Surrogate-model predictions

{"formula": "o-HfO2", "sg": "Pca21", "case": "complex of Te at a site normally held by O and an interstitial H atom at nearest-neighbour separation", "xc": "surrogate HSE06", "complex binding energy, Te_O(0) + H_i(+1) → Te_O–H_i(+1) [eV]": 0.36}